formula	space group	case	theory	remark	result
K2NbBr6	Fm-3m	-	ML-r2SCAN+rVV10	-	mean electron effective mass 1.7 electron masses
interface between Pt(001) and Y2O3(110) (bixbyite type)	-	-	ML-r2SCAN+rVV10 with HSE06 band edges	-	electron barrier 3.0 eV
CsRbScSe6	R3m	-	ML-r2SCAN+rVV10	-	plasma frequency 1.7 eV
Na3La2US6	C2/m	-	ML-r2SCAN	-	hole mass 17 m_e
Rb6Zn13O16	P-43n	-	ML-r2SCAN	-	bulk modulus 98 GPa
Rb4Te2BrCl3F8	P-1	antisite F on the Te sublattice (FTe)	ML-r2SCAN with HSE06 band edges	further charges may be stable	transition level above valence band (+1/0) 1.3 eV
LiMgInGaSn12Au8	P-43m	-	ML-r2SCAN	-	formation energy -0.2 eV per atom
film of rhombohedral KLaO2(10-14) on tetragonal HfSiO4(101)	-	-	ML-r2SCAN+rVV10 with HSE06 band edges	-	valence offset (film less substrate) 0.7 eV
LuMn2Sn2Au4	Cmmm	-	ML-r2SCAN, quasi-harmonic to first order	-	mean linear thermal expansion at 300 K by r2SCAN 17 10⁻⁶/K
La2MgTiO6	R3c	-	ML-r2SCAN	-	mean lattice thermal conductivity with one isotope of each element at 300 K by the Boltzmann equation in r2SCAN 3.2 W/(m K)
LiV3GeH2O11	P1	-	ML-r2SCAN+rVV10	-	hole mass 8 m_e
RaCaOsO6	P312	-	ML-r2SCAN	-	mean electron effective mass 1.3 electron masses